A fitted model's guesses for possibly hypothetical materials (not calculations).

K18MgFe2H24 (space group Fm-3m) was studied in ML-r²SCAN, where its hole effective mass equals 41 m_0.

NpPtPbO6 (space group P-31c) was studied in ML-r²SCAN, where its hole effective mass equals 2.65 m_0.

C18H20S2 (space group P-1) was studied in ML-r2SCAN+rVV10, where its hole effective mass equals 5.1 m_0.

Rb3CdCa2 (space group P21/c) was studied in ML-r²SCAN, where its hole effective mass equals 4.0 m_0.

Within ML-r²SCAN, ordered Ba0.5Ca0.5TiN2 (space group P4mm) is found to have a hole effective mass of 0.79 m_0.

Within ML-r2SCAN+U, Zn3OF5 (space group Pmn21) is found to have a hole effective mass of 7.3 m_0.

HgTeSe (space group P213) was studied in ML-r²SCAN, where its hole effective mass equals 0.61 m_0.

ordered Cs0.5K1.5MgSn (space group Pm) was studied in ML-r²SCAN, where its hole effective mass equals 1.36 m_0.

Within ML-r2SCAN+rVV10, BiRb2HBr6 (space group Cm) is found to have a hole effective mass of 1.67 m_0.

Within ML-r2SCAN+rVV10, C9H14N3O10S3Sm (space group P-1) is found to have a hole effective mass of 11.4 m_0.

ordered MgSi3.5Ge3.5N10 (space group P-3) was studied in ML-r²SCAN, where its hole effective mass equals 2.87 m_0.

CuF2·2H2O (space group C2/m) was studied in ML-r2SCAN+rVV10, where its hole effective mass equals 9.8 m_0.

LaBrClF (space group R3m) was studied in ML-r2SCAN+rVV10, where its hole effective mass equals 2.18 m_0.

Within ML-r2SCAN+U, RuBaLa2O8 (space group P21) is found to have a hole effective mass of 6.7 m_0.

TbTl9Te6 (space group I4/m) was studied in ML-r2SCAN+rVV10, where its hole effective mass equals 0.297 m_0.

CuSe2O7 (space group C2/c) was studied in ML-r2SCAN+U, where its hole effective mass equals 10.0 m_0.

Within ML-r2SCAN+rVV10, Sn2GeAs4 (space group P-42c) is found to have a hole effective mass of 0.36 m_0.

NaLi6SbO6 (space group R-3m) was studied in ML-r²SCAN, where its hole effective mass equals 2.30 m_0.

Within ML-r2SCAN+rVV10, YCsSe4 (space group P4/nbm) is found to have a hole effective mass of 0.46 m_0.

Within ML-r²SCAN, Cs3NaO4(OH)2·3H2O (space group C2/c) is found to have a hole effective mass of 23.5 m_0.

RhLiNa2Cl6 (space group P-3m1) was studied in ML-r2SCAN+rVV10, where its hole effective mass equals 4.6 m_0.

Within ML-r²SCAN, AlNa2B5O10 (space group R-3) is found to have a hole effective mass of 9.4 m_0.

Within ML-r²SCAN, PdHgSrF6 (space group C2) is found to have a hole effective mass of 16.2 m_0.

MoO8P2 (space group Pnma) was studied in ML-r²SCAN, where its hole effective mass equals 6.0 m_0.

Within ML-r²SCAN, BiYNaH (space group P3m1) is found to have a hole effective mass of 0.41 m_0.

FePI8 (space group Pbcm) was studied in ML-r2SCAN+U+rVV10, where its hole effective mass equals 2.72 m_0.

Within ML-r²SCAN, ordered Ca2Hf0.25Zr0.75F8 (space group I-42m) is found to have a hole effective mass of 13.9 m_0.

Within ML-r2SCAN+rVV10, N10H24Cl2CaP2 (space group C2/c) is found to have a hole effective mass of 9.2 m_0.

ordered Li2Se0.8S0.2 (space group R-3m) was studied in ML-r²SCAN, where its hole effective mass equals 1.12 m_0.

Sc5Yb3O12 (space group Pmna) was studied in ML-r²SCAN, where its hole effective mass equals 11.6 m_0.

ordered Mg0.7Zn0.3O (space group Pmmm) was studied in ML-r²SCAN, where its hole effective mass equals 1.45 m_0.

InLa2CuS4 (space group Cmcm) was studied in ML-r2SCAN+rVV10, where its hole effective mass equals 1.41 m_0.